Estimated by a model fitted to DFT

## Fm-3m PrN(100) on I41/amd TiO2(112)
ML-r²SCAN+rVV10 results
work of separation per unit area: 1.27 J/m2

## Fm-3m Cu(100) on P4/nmm SmSF(001)
ML-r²SCAN+rVV10 results
remark: this method failed a lab check: work of separation
work of separation per unit area: 1.31 J/m2

## Pm-3m TmIn3(100) on I-4 ZnGa2S4(100)
ML-r²SCAN+rVV10 results
remark: this method failed a lab check: work of separation
work of separation per unit area: 1.21 J/m2

## Fd-3m Ge(100) on P-3m1 Mg3Sb2(0001)
ML-r²SCAN+rVV10 results
work of separation per unit area: 1.04 J/m2

## CsCl-type PrCd (100)/hexagonal NiSb (10-11)
ML-r²SCAN+rVV10 results
work of separation per unit area: 3.08 J/m2

## Pm-3m VTc(100) on P6/mmm TaB2(10-12)
ML-r²SCAN+rVV10 results
work of separation per unit area: 5.86 J/m2

## Rh (111)/C-terminated Ti3AlC (111) interface
ML-r²SCAN+rVV10 results
remark: this method has passed no lab check, and failed one on pairs that react
interface separation energy: 5.38 J/m2

## hexagonal AlB2 (10-12)/trigonal Co2AlSi2 (01-11)
ML-r²SCAN+rVV10 results
work of separation per unit area: 2.53 J/m2

## cubic SrO (100)/kesterite Cu2ZnSnS4 (001)
ML-r²SCAN+rVV10 results
work of separation per unit area: 1.23 J/m2

## Pm-3m RuAl(110) on P4/mmm CuAu(001)
ML-r²SCAN+rVV10 results
work of separation per unit area: 3.8 J/m2

## AlB2-type ThNi2 (0001)/trigonal BiPO4 (0001)
ML-r²SCAN+rVV10 results
remark: this method failed a lab check: work of separation
work of separation per unit area: 2.55 J/m2

## monoclinic Pt6Si5 (001)/cubic Ti2C (111)
ML-r²SCAN+rVV10 results
work of separation per unit area: 4.9 J/m2

## antiperovskite Ti3InN (100)/cubic SnF3 (100)
ML-r²SCAN+rVV10 results
remark: this method failed a lab check: work of separation
work of separation per unit area: 3.24 J/m2

## I41md NbP(001) on Fm-3m Li2S(111)
ML-r²SCAN+rVV10 results
remark: this method failed a lab check: work of separation
work of separation per unit area: 1.45 J/m2

## orthorhombic Nb2C (100)/orthorhombic In4Se3 (100)
ML-r²SCAN+rVV10 results
remark: this method failed a lab check: work of separation
work of separation per unit area: 2.53 J/m2

## L12 Ni3Si (110)/Heusler Co2FeSi (110)
ML-r²SCAN+rVV10 results
work of separation per unit area: 4.66 J/m2

## monoclinic V2O5 (001)/zircon-type TbVO4 (100)
ML-r²SCAN+rVV10 results
work of separation per unit area: 0.53 J/m2

## pyrochlore Bi2Ir2O7 (100)/tetragonal TeO2 (100)
ML-r²SCAN+rVV10 results
remark: this method failed a lab check: work of separation
work of separation per unit area: 0.78 J/m2

## rhombohedral NiS (11-20)/fluorite-type NiSi2 (110)
ML-r²SCAN+rVV10 results
work of separation per unit area: 1.92 J/m2

## tetragonal CrO2 (101)/orthorhombic BaPdS2 (110)
ML-r²SCAN+rVV10 results
remark: this method failed a lab check: work of separation
work of separation per unit area: 0.91 J/m2

## P63/mmc Ti3Al(0001) on P63/mmc Hf3Al3C5(0001)
ML-r²SCAN+rVV10 results
work of separation per unit area: 3.38 J/m2

## rock-salt KH (110)/fluorite ThO2 (110)
ML-r²SCAN+rVV10 results
work of separation per unit area: 1.1 J/m2

## tetragonal LaCuOS (001)/cubic ZnS (110)
ML-r²SCAN+rVV10 results
work of separation per unit area: 0.81 J/m2

## antiperovskite Na3OCl (100)/cubic Xe (110)
ML-r²SCAN+rVV10 results
work of separation per unit area: 0.16 J/m2

## hexagonal WC (10-10)/tetragonal Ta2B (001)
ML-r²SCAN+rVV10 results
work of separation per unit area: 6.18 J/m2

## hexagonal AuSn (10-11)/hexagonal LaZn5 (11-21)
ML-r²SCAN+rVV10 results
work of separation per unit area: 2.23 J/m2

## C15 ScNi2 (100)/tetragonal MnF2 (100)
ML-r²SCAN+rVV10 results
remark: this method failed a lab check: work of separation
work of separation per unit area: 2.58 J/m2

## Pnma ZrPtGe(001) on I4/mmm Dy2O2Te(101)
ML-r²SCAN+rVV10 results
remark: this method failed a lab check: work of separation
work of separation per unit area: 1.71 J/m2

## Pnma Pd3B(001) on Immm V3B4(001)
ML-r²SCAN+rVV10 results
work of separation per unit area: 4.23 J/m2

## orthorhombic VB (001)/orthorhombic RuSb2 (010)
ML-r²SCAN+rVV10 results
remark: this method failed a lab check: work of separation
work of separation per unit area: 2.7 J/m2

## tetragonal TiH2 (101)/hexagonal NbSe2 (0001)
ML-r²SCAN+rVV10 results
work of separation per unit area: 1.14 J/m2

## cubic TlBr (110)/orthorhombic BaSiN2 (010)
ML-r²SCAN+rVV10 results
work of separation per unit area: 0.54 J/m2